At the ML-r²SCAN+rVV10 level, C8H14CaO12 (P-1) shows an electron band mass of 6.9 m_0. At the ML-r2SCAN level, LaIF2 (Cmcm) shows an electron band mass of 11.0 m_0. According to ML-r2SCAN, C8H14CuO12 (Pccn) has an electron band mass of 16.8 m_0. According to ML-r²SCAN+rVV10, Na2MgSnSe4 (P4/nbm) has an electron band mass of 0.38 m_0.